Approximate values from a learned model for known or invented materials:

When Ti6SnGe2N12 (P1) is calculated with ML-PBEsol, the shear modulus is 97 GPa.
We ran an ML model of the study of a defect (r2SCAN, against HSE06's band edges) on a Pd_Cu center in Cu₂GeTeS₂ (Imm2, No. 44) (remark: further charges may be stable) and found that its ΔHf of the defect at EF = E_VBM + Eg/2 in its most favorable growth limit is 1.27 eV.
We ran ML-r2SCAN on Bi2Mg4O9 (P-3c1) and found that its low-frequency dielectric constant is 11.0.
When a (0001) slab of AlGaFeO₄ (aluminum gallium iron oxide) (R3m, No. 160) is calculated with ML-r2SCAN+U, the surface energy per unit area is 1.34 J m⁻².
We ran ML-r2SCAN+rVV10 on a (110) slab of Sc₅HfN₅ (scandium hafnium nitride) (C2/m, No. 12) and found that its E_vac − EF is 2.64 eV.
We ran ML-r2SCAN on SrCaFePo₄ (P2/m, No. 10) and found that its bulk modulus K is 27.0 GPa.
When a dilute solid solution of copper in fcc Pt is calculated with ML-r2SCAN, the enthalpy of dissolution of the solute from its elemental form is -0.45 eV.
We ran ML-r2SCAN+rVV10 on amorphous Ge21Sb16Se63 (remark: a learned potential made the glass) and found that its elastic modulus is 16.9 GPa.
When a (100) slab of AgLiSe₂ (silver lithium selenide) (C2/m, No. 12) is calculated with ML-r2SCAN+rVV10, the surface energy per unit area is 0.34 J m⁻².
When a (100) slab of Si₂WO₆ (P2₁/c, No. 14) is calculated with ML-r2SCAN+U, the E_vac − E_VBM is 5.97 eV.
When a (11-20) slab of YGaZn intermetallic (P6₃/mmc, No. 194) is calculated with ML-r2SCAN, the E_vac − EF is 4.04 eV.
We ran ML-r2SCAN+rVV10 on a-Sb₃₃Ge₆Se₆₁ (remark: a learned potential made the glass) and found that its elastic modulus is 18.4 GPa.
When Rh₄Ni₇In intermetallic (P4/mmm, No. 123) is calculated with ML-r2SCAN, the bulk modulus K is 207 GPa.
When S on Ba's site in Ba2Ag8S7 (Pmn21) is calculated with ML-r2SCAN+rVV10 with HSE06 band edges (remark: further charges may be stable), the donor level (0/+) above Ev is 0.22 eV.
When Lu₄Zr₃O₁₂ (lutetium zirconium oxide) (P-1, No. 2) is calculated with ML-HSE06, the predicted E_gap is 5.91 eV.
We ran ML-r2SCAN+rVV10 on a V_Sb⁰ center in Sr₂NiSb₂ (strontium nickel antimonide) (C2/m, No. 12) (Sb-rich) and found that its ΔEf is 2.54 eV.